Fm-3m NbN(100) on R-3m AgInS2(01-12) by ML-r2SCAN+rVV10 (remark: this method failed a lab check) -> work of separation 1.4 J/m²
ScGa$_3$N$_4$ [Cmc2$_1$, orthorhombic] by ML-DFT (r2SCAN) -> mean lattice thermal conductivity with one isotope of each element at 300 K by the Boltzmann equation in r2SCAN 66 W/(m K)
GdScIn$_2$O$_6$ [P1, triclinic] by ML-DFT (r2SCAN) -> hole mass 4 m_e
Co$_3$Ni$_2$Pt [Cmmm, orthorhombic] by ML-DFT (r2SCAN) -> predicted band gap 0.0 eV
Bi3Ir8Sb5Se6S2 [P1] by ML-DFT (r2SCAN) -> formation energy -0.4 eV/atom
amorphous Si0.8Be0.2O1.8 on 4H-SiC by ML-r2SCAN with hybrid band edges (remark: a learned potential made the glass; this method failed a lab check) -> electron barrier 2.9 eV
Cd0.75Mg0.25S0.4375Se0.5625/In0.625Ga0.375As0.5P0.5 on GaAs0.375Sb0.625(110) by ML-HSE06+SOC (remark: this method failed a lab check) -> electron barrier from the first layer into the second -0.2 eV
melt-quenched amorphous Bi$_{21.4}$Nb$_{10.9}$Ti$_{2.8}$O$_{64.9}$ by ML-r2SCAN+rVV10 (remark: a learned potential made the glass) -> formation energy -2.1 eV/atom